Estimates, from a fitted model

Columns: ML-estimated C_12 [GPa]; ML-estimated linear coefficient of thermal expansion [10⁻⁶/K]; ML-estimated average atomic volume [Å³ per atom]; ML-estimated melting temperature [K]
Sr2Hg2O2TeS, 42.3 15 23.4 1274
SrTa0.63Mg0.37S3, 40.3 14 22.4 1542
P2S5, 5.6 20 25.2 549
Cu3I0.01N0.99O0.396 (No. 221), 90 10 12.69 1259
Co3Cr2Ge3O12, 133 7.6 10.39 1871
Fe0.46Ni0.54, 126 12 11.48 1655
YKSe2, 21.3 17 28.6 1719
ordered Pb2I0.5Cl6.5, 13.4 30 28.6 588
FeMg, 52 17 16.09 1208
Ca0.12Sc0.297Mn2.43Al1.683Si3Fe0.47O12, 110 6.0 9.97 1685
Ti0.29Os0.71O2, 250 5.3 10.70 1797
Zn2.925Ca0.081Ni0.069Al1.9Si2.7Ge0.3O12, 125 6.2 9.65 1735
F2, 3.57 44 15.15 78.0
Mo0.85V0.15, 163 6.0 15.21 2521
Nb0.832Al0.03Ga1.97, 92 12 16.26 1512
Ag0.96In0.04, 85 19 17.21 1139
Ti0.55V0.45, 105 9 15.84 1565
EuWO3 (Pm-3m), 102 8 12.83 2244
TeAs4O12, 34.1 10 13.07 947
ordered K0.5Cs0.5Cl, 7.9 40 34.9 924
MgSb2Pb3O9, 74 10 13.38 1386
ordered Hf0.6Zr0.4C, 107 7.1 12.88 3774
MoF4 (No. 88), 20.4 18 12.96 651